Estimated by a model fitted to DFT

According to surrogate HSE06, a complex of Be on the Ga site and Zr replacing an In atom in In0.5Ga0.5As, with In and Ga in alternate (001) planes (the real alloy is mostly random) has a E_B (neutral) of 0.88 eV.

According to ML-estimated HSE06, interstitial oxygen beside tin on the hafnium site in polar orthorhombic HfO2 has a pair binding energy (Sn_Hf(0) + O_i(0) → Sn_Hf–O_i(0)) of 0.11 eV.

According to ML-estimated HSE06, selenium in place of one arsenic atom paired with a missing gallium atom in zinc-blende GaAs (F-43m) has a binding energy (positive if they attract) (between neutral defects) of 2.01 eV.

At the surrogate HSE06 level, Se on O's site next to Zr on La's site in hexagonal La2O3 shows a binding energy, neutral complex from neutral partners of 0.7 eV.

According to estimated HSE06, a nearest-neighbor pair of an extra, interstitial Cr atom and P on the Si site in silicon has an energy lowering upon pairing, P_Si(+1) + Cr_i(0) + e⁻ → P_Si–Cr_i(0) of 0.16 eV.

At the estimated HSE06 level, a Zr interstitial beside a N atom occupying an O site in monoclinic ZrO2 shows an energy lowering upon pairing, N_O(-1) + Zr_i(+3) → N_O–Zr_i(+2) of 1.19 eV.

According to ML-estimated HSE06, B substituting for Si and Be on the Si sublattice side by side in α-quartz SiO2 has a binding energy associated with B_Si(-1) + Be_Si(-1) → B_Si–Be_Si(-2) of -0.09 eV.

At the ML-estimated HSE06 level, Hf on Ga's site next to interstitial H in hexagonal GaN shows an energy lowering upon pairing, Hf_Ga(+1) + H_i(+1) → Hf_Ga–H_i(+2) of -0.27 eV.